Machine-learning estimates, not calculations

When monoclinic Ga4GeO8 (001) with a hexagonal VB2 (10-12) overlayer is calculated with ML-estimated r²SCAN+rVV10 (remark: this method failed a lab check: work of separation), the work of separation is 2.94 J/m².
When the Ba (110)/ScN (001) interface is calculated with ML-estimated r²SCAN+rVV10 (remark: this method failed its lab check), the work of separation is 0.66 J/m².
When perovskite YCrO3 (001) with a face-centered cubic Ag (111) overlayer is calculated with ML-estimated r²SCAN+rVV10 (remark: this method failed a lab check: work of separation), the work of separation is 1.04 J/m².
We ran ML-estimated r²SCAN+rVV10 on antiperovskite K3OI (110) with an orthorhombic BaPd (010) overlayer (remark: this method failed a lab check: work of separation) and found that its work of separation is 0.45 J/m².
We ran ML-estimated r²SCAN+rVV10 on hexagonal Na3Sb (0001) with a trigonal CaMg2N2 (0001) overlayer and found that its work of separation is 0.44 J/m².
When trigonal Nd2O2Se (01-11) with a body-centered tetragonal In (001) overlayer is calculated with ML-estimated r²SCAN+rVV10 (remark: this method failed a lab check: work of separation), the work of separation is 0.53 J/m².
When cubic HfB12 (100) with an α-Al (111) overlayer is calculated with ML-estimated r²SCAN+rVV10, the work of separation is 2.69 J/m².
When Pm-3m ScRh3(111) on C2/m In2Si2O7(110) is calculated with ML-estimated r²SCAN+rVV10 (remark: this method failed a lab check: work of separation), the work of separation is 2.05 J/m².
When orthorhombic ThSe2 (001) with a β-Mo2N (100) overlayer is calculated with ML-estimated r²SCAN+rVV10 (remark: this method failed a lab check: work of separation), the work of separation is 1.93 J/m².
We ran ML-estimated r²SCAN+rVV10 on fcc Rh (111) with a hexagonal Cd (10-10) overlayer and found that its work of separation is 2.93 J/m².
When tetragonal InGaSb2 (100) [zincblende (110)] with a tetragonal InGaP2 (112) [zincblende (110)] overlayer is calculated with ML-estimated r²SCAN+rVV10, the work of separation is 0.71 J/m².
When Pm-3m Ti3InN(111) on P-3m1 PtSe2(0001) is calculated with ML-estimated r²SCAN+rVV10, the work of separation is 1.89 J/m².
When orthorhombic Ge2ON2 (110) with a L12 CuAu3 (111) overlayer is calculated with ML-estimated r²SCAN+rVV10 (remark: this method failed a lab check: work of separation), the work of separation is 1.64 J/m².
We ran ML-estimated r²SCAN+rVV10 on trigonal Ge2As2Te5 (0001) with a trigonal CaZn2P2 (0001) overlayer and found that its work of separation is 0.53 J/m².
When chalcopyrite MgGeP2 (101) with an antiperovskite Ti3InN (100) overlayer is calculated with ML-estimated r²SCAN+rVV10 (remark: this method failed a lab check: work of separation), the work of separation is 2.6 J/m².
We ran ML-estimated r²SCAN+rVV10 on rhombohedral Fe2O3 (10-11) with a zircon-type CaCrO4 (110) overlayer and found that its work of separation is 0.85 J/m².